# ML estimates for materials that may not exist

## Ga6I26MgSb2Si3 (No. 2)
ML-HSE06, on the structure from r2SCAN+rVV10 results
optical dielectric constant ε∞ calculated with HSE06: 4.57

## strontium lutetium oxide (No. 63)
ML-r2SCAN results
electronic contribution to the dielectric constant from r2SCAN: 3.93

## Mn6Sb2Mo5O24 (C2/m)
ML-r2SCAN results
high-frequency relative permittivity: 4.53

## HfMgO8Ta2 (No. 15)
ML-HSE06 results
high-frequency relative permittivity: 4.08

## F6HoLu (No. 225)
ML-HSE06 results
high-frequency relative permittivity: 1.88

## Sr3TeO6 (Pa-3)
ML-r2SCAN+U and HSE06 results
high-frequency relative permittivity: 3.18

## SiC2F8 (C2)
ML-r2SCAN results
high-frequency relative permittivity: 1.88

## Ba3Ce2O7 (No. 139)
ML-HSE06 results
high-frequency relative permittivity: 4.06

## Ba3CaTi2O10 (P41)
ML-r2SCAN results
high-frequency relative permittivity: 3.88

## Ca7H12I2 (No. 174)
ML-HSE06 results
high-frequency relative permittivity: 4.16

## MgO9V4 (No. 85)
ML-PBEsol+U results
high-frequency relative permittivity: 4.33

## CrLaO4Sr (No. 107)
ML-r2SCAN+U and HSE06 results
high-frequency relative permittivity: 4.38